Estimates from a network trained on simulations for real and hypothetical materials (not first-principles results)

an ML model of the study of adsorption in HSE06+D4 (starting from r²SCAN's structures) run on Sc-Ag-Au compound Sc2AgAu2 (space group Immm, No. 71), (112) face finished: HCOO adsorption energy (HSE06+D4) = -3.43 eV
an ML model of the study of adsorption in HSE06 (starting from r²SCAN's structures) run on Mg3Be8ZnS9O3 (space group P21/c, No. 14), (110) face finished: E_ads of OH (HSE06) = 0.83 eV
an ML model of the study of adsorption in HSE06+D4 (starting from r²SCAN+rVV10's structures) run on Y2RuPd (space group P4/mmm), (001) surface finished: CO adsorption energy (HSE06+D4) = -2.49 eV
an ML model of the study of adsorption in HSE06+D4 (starting from r²SCAN's structures) run on CuIn2Ge2N5 (space group P21), (001) surface finished: energy of adsorption of oxygen from D4-corrected HSE06 = 1.77 eV
ML-BEEF-vdW, on RPBE's structures run on barium silver arsenide (BaAgAs2) (space group Cmcm, No. 63), (010) face finished: CO adsorption energy (BEEF-vdW) = -0.32 eV
ML-RPBE run on FeSbSe (space group Pm, No. 6), (010) face finished: adsorption energy of CO calculated with the RPBE functional = -1.34 eV
ML-r²SCAN run on chromium diboride (CrB2) (space group P6/mmm, No. 191), (30-31) face finished: r²SCAN adsorption energy of NH3 = -1.13 eV
an ML model of the study of adsorption in HSE06 (starting from r²SCAN's structures) run on Ir3Te4S2 (space group C2/m, No. 12), (11-1) face finished: E_ads of OH (HSE06) = 0.56 eV
ML-RPBE run on Mn2Co2GeSi (space group Pm), (101) surface finished: adsorption energy of OH calculated with the RPBE functional = -0.61 eV
ML-RPBE run on Ta-Hf compound TaHf7 (space group Fm-3m, No. 225), (111) face finished: RPBE-calculated chlorine adsorption energy ΔE_Cl* = -2.47 eV
ML-RPBE run on Sc-Ag-Ir compound ScAgIr2 (space group Cmcm, No. 63), (112) face finished: RPBE-calculated hydrogen adsorption energy ΔE_H* = -0.63 eV
ML-RPBE run on Sc-Al compound ScAl2 (space group P6/mmm, No. 191), (10-11) face finished: RPBE-calculated carbon adsorption energy ΔE_C* = 2.01 eV